Ba3SrFeGe2 (No. 128), Fe vacancy (V_Fe) diffusion, path: the easiest by ML-r2SCAN on a learned potential's paths -> migration barrier 1.37 eV
TiZn2 (No. 70), Zn vacancy (V_Zn) diffusion, path: the easiest by ML-r2SCAN on a learned potential's paths -> migration barrier 0.33 eV
YLa3O6 (No. 206), O vacancy (V_O) diffusion, ion charge: -2, path: the easiest by ML-HSE06 on a learned potential's paths -> migration barrier 0.74 eV
ZnGaSe2 (No. 122), Zn vacancy (V_Zn) diffusion, ion charge: 1, path: the easiest by ML-HSE06 on a learned potential's paths -> migration barrier 1.03 eV
Ga3Ge2 (P21/m), Ge migration by the vacancy mechanism, path: the easiest by ML-r2SCAN on a learned potential's paths -> migration barrier 0.61 eV
SrPt2O6 (No. 162), interstitial O diffusion, path: the easiest by ML-r2SCAN on a learned potential's paths -> migration barrier 1.17 eV
strontium molybdate (No. 88), interstitial Sr diffusion, ion charge: 2, path: the easiest by ML-HSE06 on a learned potential's paths -> migration barrier 0.37 eV
Na7Li (Fm-3m), Li migration by the interstitial mechanism, path: the easiest by ML-r2SCAN on a learned potential's paths -> migration barrier 0.17 eV
Fe7Ga(PO4)8 (No. 1), P vacancy (V_P) diffusion, ion charge: 2, path: the easiest by ML-HSE06 on a learned potential's paths -> migration barrier 2.06 eV
YIn3O6 (No. 11), Y vacancy (V_Y) diffusion, ion charge: 3, path: the easiest by ML-HSE06 on a learned potential's paths -> migration barrier 2.97 eV
calcium thiosilicate (No. 11), Ca vacancy (V_Ca) diffusion, ion charge: 2, path: the easiest by ML-HSE06 on a learned potential's paths -> migration barrier 0.73 eV
Li5SnP3 (No. 15), interstitial Sn diffusion, ion charge: 3, path: the easiest by ML-HSE06 on a learned potential's paths -> migration barrier 0.54 eV
SrIn5Ga (P4/mmm), Ga migration by the interstitial mechanism, path: the easiest by ML-r2SCAN on a learned potential's paths -> migration barrier 0.36 eV
Cu3SiO5 (No. 121), interstitial Si diffusion, ion charge: 2, path: the easiest by ML-r2SCAN+rVV10 on a learned potential's paths -> migration barrier 1.44 eV
AgCrSnS3 (No. 63), interstitial Cr diffusion, ion charge: 1, path: the easiest by ML-HSE06 on a learned potential's paths -> migration barrier 1.05 eV